| Formula | Symmetry | System | Theory | Result |
|---|---|---|---|---|
| CoMg2BeO4 | I-42m | - | ML-r2SCAN meta-GGA | volume 10.1 Å³ per atom |
| Sc6Zn2Cu2Ni9Ir5 | C2/m | - | ML-r2SCAN meta-GGA | spin polarisation at Fermi level -23 % |
| barium cobalt fluoride BaCoF6 | C2/m | - | ML-r2SCAN+U | electron density of states mass 18 m_e |
| yttrium telluride YTe2 | C2/m | (201) facet, from the bulk band edges | ML-HSE06 hybrid DFT | electron affinity 4.5 eV |